Wherever a method is named below, the value is a machine-learned estimate of what it would give, not a calculation or measurement. Some random noise has been added.

The ML-estimated r2SCAN+rVV10 data give the work of separation for TiO2(100) (rutile type) covered first with a sheet density of 8.6e14 Cl atoms per cm² and then with Co(0001) (remark: this method failed a lab check: a work of adhesion's change between two substrates) as 0.3 J m⁻².
Note on an As substitutional next to interstitial Cr in silicon-I: binding energy (neutral defects, energy released on pairing) with ML-estimated hybrid DFT (HSE06) is 0.46 eV.
With exchange and correlation described by ML-estimated hybrid DFT (HSE06), the E_b (neutral pair from neutral constituents, energy cost of separating the pair) for a molybdenum–zirconium defect pair (Moᵢ–Zrᵢ) in diamond cubic Si is about 1.5 eV.
The ML-estimated DFT (r2SCAN) number for the relaxed separation energy per unit area of an interface holding 8.2 H atoms per square nanometre between RuAl(110) and ζ-Fe2N-structured Mo2C(111) (remark: not checked against measurements) is 2.2 J m⁻².
Note that the ML-estimated hybrid DFT (HSE06) complex binding energy (neutral defects, energy released on pairing) for Br incorporated on the O sublattice complexed with Sb incorporated on the O sublattice in B4 zinc monoxide is about 1.08 eV.
With the ML-estimated DFT (r2SCAN) functional, the relaxed work of separation for Re(0001) bonded to ζ-Fe2N-structured Mo2C(111) with H impurities at 6.1e14 cm⁻² in between (remark: not checked against measurements) works out to 2.75 J m⁻².
The ML-estimated hybrid DFT (HSE06) result for the association energy (neutral defects, positive = bound) of a Zn-site vacancy next to a substitutional Cu impurity at the Zn site in zinc telluride (ZnTe) is about -0.28 eV.
Estimated pair binding energy for 1L WSe2 containing an added Sc atom on top of the layer and substitutional As on the Se site as nearest neighbours (remark: all defects neutral) (ML-estimated hybrid DFT (HSE06)): 2.33 eV.
Going by ML-estimated hybrid DFT (HSE06), the trap binding energy (last interstitial only, all species neutral, positive if trapped) for the vacancy-dopant cluster Zn3V in diamond-cubic Ge (No. 227) after capturing interstitial Pt should be 2.70 eV.
ML-estimated DFT (r2SCAN) | a single C interstitial located at the SiGe(001)/Yb3Si5 boundary (remark: an idealized interface) | segregation energy (final minus initial energy as the dopant leaves the semiconductor interior for the best interface site) | about -2.53 eV
For the zinc-sulfur pair (Zn$_{\mathrm{Si}}$–S$_{\mathrm{i}}$) in zincblende SiGe (ordered arrangement of the alloy atoms), the ML-estimated hybrid DFT (HSE06) binding energy (positive if they attract) (between neutral defects) is about 1.1 eV.
For an overlayer of Cu(001) on TiSi-terminated Mn5Si3-structured Ti5Si3(0001) with 8.4 N atoms per square nanometre at the buried interface (remark: not checked against measurements), we find the ML-estimated DFT (r2SCAN) relaxed interfacial work of separation to be about 0.6 J m⁻².
This section concerns the LaSi2/SiGe(110) heterointerface hosting one B atom in place of a host Si atom (remark: an idealized interface), whose bulk-to-interface transfer energy (dopant energy at the best interface site minus that in the semiconductor) in ML-estimated DFT (r2SCAN) is -0.2 eV.
Note that the ML-estimated hybrid DFT (HSE06) binding energy (positive if they attract) (between neutral defects) for C on Ge's site next to interstitial Na in zinc-blende SiGe (F-43m, an ordered alloy) is -0.11 eV.
